# Properties predicted by machine learning

ML-r2SCAN+rVV10 gives KOsH2Cl8 [C2/m] an electron effective mass of 6.4 m_e.